{"formula": "NaCl-type LiI (110) grown on t-ZrO2 (101)", "xc": "ML-r2SCAN+rVV10 with HSE06 band edges", "VBO (LiI − ZrO2) [eV]": 2.20}
{"formula": "orthorhombic BaCO3 (100) grown on cubic BaSnO3 (110)", "xc": "ML-r2SCAN+rVV10 with HSE06 band edges", "VBO (BaCO3 − BaSnO3) [eV]": 0.02}
{"formula": "cubic BaS (100) grown on cubic InP (100)", "xc": "ML-r2SCAN+rVV10 with HSE06 band edges", "VBO (BaS − InP) [eV]": -1.30}
{"formula": "P63/mmc CuScO2(10-10) on P21/m ZrSe3(001), fit 2", "xc": "ML-r2SCAN+rVV10 with HSE06 band edges", "VBO (CuScO2 − ZrSe3) [eV]": -0.15}
{"formula": "monoclinic ZnV2O6 (001) grown on tetragonal AlInP2 (100) [zincblende (110)]", "xc": "ML-r2SCAN+rVV10 with HSE06 band edges", "VBO (ZnV2O6 − AlInP2) [eV]": -2.21}
{"formula": "cubic Ag2O (110) grown on rhombohedral LaAlO3 (10-14)", "xc": "ML-r2SCAN+rVV10 with HSE06 band edges", "VBO (Ag2O − LaAlO3) [eV]": 1.39}
{"formula": "tetragonal Ba4Sb2O (001) grown on trigonal Ge2Sb2Te5 (0001)", "xc": "ML-r2SCAN+rVV10 with HSE06 band edges", "VBO (Ba4Sb2O − Ge2Sb2Te5) [eV]": 0.38}
{"formula": "cubic GaSb (110) grown on cubic Ge (100), lattice match 2", "xc": "ML-r2SCAN+rVV10 with HSE06 band edges", "VBO (GaSb − Ge) [eV]": -0.19}
{"formula": "B1 LiF (100) grown on hexagonal SrAgP (0001)", "xc": "ML-r2SCAN+rVV10 with HSE06 band edges", "VBO (LiF − SrAgP) [eV]": -7.25}
{"formula": "tetragonal MgF2 (110) grown on tetragonal LaCuOSe (102)", "xc": "ML-r2SCAN+rVV10 with HSE06 band edges", "VBO (MgF2 − LaCuOSe) [eV]": -6.13}
{"formula": "trigonal MgI2 (0001) grown on foordite SnNb2O6 (100)", "xc": "ML-r2SCAN+rVV10 with HSE06 band edges", "VBO (MgI2 − SnNb2O6) [eV]": -1.20}
{"formula": "trigonal BaMg2P2 (0001) grown on tetragonal SnO2 (100)", "xc": "ML-r2SCAN+rVV10 with HSE06 band edges", "VBO (BaMg2P2 − SnO2) [eV]": 3.00}